Formula	Space group	Theory	Result
orthorhombic Sn4As3Se	Cmmm	ML-r2SCAN+rVV10	mean sound speed 2.57 km/s
orthorhombic YGaAu3	Immm	ML-r2SCAN meta-GGA	E_coh with spin-orbit coupling 4.13 eV per atom
rhombohedral Sr7CdPd2O12	R32	ML-r2SCAN meta-GGA	absolute infrared intensity of the most intense band 2734 km/mol
trigonal ordered Ba0.5Sr0.5BiAsO6	P312	ML-r2SCAN meta-GGA	volume per atom 15.1 Å3/atom